Crystal & Space group & Functional & Surface energy [J m⁻²] \\
\hline
(0001) Mg$_4$BAsSe$_4$ surface & P$\bar{3}$ & ML-r2SCAN+rVV10 & 0.34 \\
(110) HfPtAu surface & P4/nmm & ML-r²SCAN & 1.49 \\
(121) Ge$_2$Pt$_2$Mg surface & Immm & ML-r²SCAN & 0.83 \\
(110) BeSb$_2$ surface & C2/c & ML-r²SCAN & 0.61 \\